A fitted model's guesses for real and hypothetical materials (not simulated directly):

crystal & symmetry & case & functional & remark & result \\
\hline
silicon(IV) selenide & I4̄2d, no. 122 & native Si interstitial (Siᵢ) & ML-r2SCAN+rVV10 with HSE06 band edges & further charges may be stable & transition level above valence band (0/-1) 2.20 eV \\
SrAgYSe₃ & P4̄, no. 81 & - & ML-r2SCAN & - & static permittivity 16.7 \\
P63/mmc TaS2(0001) on Im-3 IrP3(100) & - & - & ML-r2SCAN+rVV10 with HSE06 band edges & this method failed a lab check & electron barrier 0.75 eV \\
Ca₂Au₂Ag & Immm, no. 71 & (001) slab & ML-r2SCAN & - & work function 2.36 eV \\